Properties predicted by machine learning (not calculations)

With ML-r²SCAN+rVV10, we obtain for bilayer Hf₅As₂Te₄ (remark: this method failed a lab check) a work of adhesion of 0.381 J m⁻².
With ML-HSE06, we obtain for Cs₅Ni₂Rb₅S₃Se₅ [P2₁/m] a predicted electronic band gap of 1.77 eV.
With ML-r²SCAN with HSE06's shift, we obtain for a-Ba₃₆.₁Ta₇.₉O₅₅.₉ (remark: a learned potential made the glass; this method failed a lab check) a predicted Tauc bandgap Eg of 4.22 eV.
Calculations on amorphous Ti76Zr24 with ML-r2SCAN (remark: a learned potential made the glass; the modulus is about 15% above a fully relaxed glass's) yield a Young's modulus of elasticity of 78 GPa.